Estimates for ideal, clean interfaces

orthorhombic Ba2ZnBi2 (010) on top of orthorhombic Si2CN4 (100) / surrogate r2SCAN+rVV10 / work of separation 0.71 J/m2
β-Mo2N (001) on top of rhombohedral potassium lanthanum sulfide (10-11) / surrogate r2SCAN+rVV10 (remark: this method failed a lab check: work of separation) / work of separation 1.08 J/m2
zinc-blende zinc telluride (110) on top of tetragonal InGaAs2 (112) [zincblende (110)] / surrogate r2SCAN+rVV10 / work of separation 1.16 J/m2
interface between lead (111) and Ti-ended pentatitanium trisilicide (0001) / surrogate r2SCAN+rVV10 (remark: this method has passed no lab check, and failed one on pairs that react) / work of separation 1.94 J/m2
tetragonal niobium arsenide (103) on top of cubic iron (110) / surrogate r2SCAN+rVV10 / work of separation 3.43 J/m2
I4/mcm Nb5Si3(101) on R-3c CaCO3(10-11) / surrogate r2SCAN+rVV10 (remark: this method failed a lab check: work of separation) / work of separation 1.02 J/m2
cubic silicon (100) on top of tetragonal calcium hydride chloride (001) / surrogate r2SCAN+rVV10 / work of separation 0.38 J/m2
fcc nickel (110) on top of hexagonal BaAgSb (10-10) / surrogate r2SCAN+rVV10 (remark: this method failed a lab check: work of separation) / work of separation 1.67 J/m2
P6/mmm ScB2(10-11) on P6/mmm YSi2(10-11) / surrogate r2SCAN+rVV10 / work of separation 2.14 J/m2
α-ThSiO4 (110) on top of zircon-type calcium chromate (110) / surrogate r2SCAN+rVV10 / work of separation 0.94 J/m2
hexagonal cadmium (0001) on top of fcc gold (111) / surrogate r2SCAN+rVV10 / work of separation 1.78 J/m2
cubic iron (110) on top of tetragonal copper dialuminide (101) / surrogate r2SCAN+rVV10 / work of separation 3.81 J/m2
cubic SrMg (100) on top of CrB-type nickel monoboride (010) / surrogate r2SCAN+rVV10 / work of separation 2.4 J/m2
orthorhombic Rb2Se3 (010) on top of kesterite CZTS (001) / surrogate r2SCAN+rVV10 / work of separation 0.82 J/m2
η′-Cu6Sn5 (100) on top of D022 NbGa3 (101) / surrogate r2SCAN+rVV10 / work of separation 2.37 J/m2
interface between rhodium (001) and Si-ended pentatungsten trisilicide (110) / surrogate r2SCAN+rVV10 (remark: this method has passed no lab check, and failed one on pairs that react) / work of separation 4.9 J/m2
C15 YNi2 (110) on top of 1T-PdTe2 (0001) / surrogate r2SCAN+rVV10 / work of separation 2.51 J/m2
P63/mmc Cd(10-11) on R-3m HgIn(01-12) / surrogate r2SCAN+rVV10 / work of separation 1.14 J/m2
CsCl-type PrHg (110) on top of tetragonal TiGa3 (112) / surrogate r2SCAN+rVV10 / work of separation 2.06 J/m2
P63/m Ti3Se4(11-20) on Fm-3m PaN(100) / surrogate r2SCAN+rVV10 / work of separation 1.3 J/m2
cubic AuZn (111) on top of trigonal zirconium diselenide (0001) / surrogate r2SCAN+rVV10 (remark: this method failed a lab check: work of separation) / work of separation 0.72 J/m2
rutile ruthenium dioxide (110) on top of rhombohedral LaCuO2 (01-12) / surrogate r2SCAN+rVV10 (remark: this method failed a lab check: work of separation) / work of separation 1.86 J/m2
Fm-3m CsF(110) on Fd-3m Gd2Sn2O7(110) / surrogate r2SCAN+rVV10 / work of separation 0.68 J/m2
P6/mmm SrPd5(11-21) on Fd-3m YNi2(110) / surrogate r2SCAN+rVV10 / work of separation 3.44 J/m2